A fitted model's guesses for known or invented materials.

[ML-r²SCAN, quasi-harmonic to first order] LaYMgGa in Cm: r2SCAN-calculated average linear thermal expansivity at room temperature = 13.2 ppm/K
[ML-r2SCAN] Zr₃Pt in Cmcm: mean linear CTE at room temperature = 8.2 ppm/K
[ML-r2SCAN] LaGa₄ in Imma: mean linear CTE at room temperature = 17.1 ppm/K
[ML-r²SCAN, quasi-harmonic to first order] Sr₆Ca₃TaTi₂Co₁₂ in Im-3m: r2SCAN-calculated average linear thermal expansivity at room temperature = 14.5 ppm/K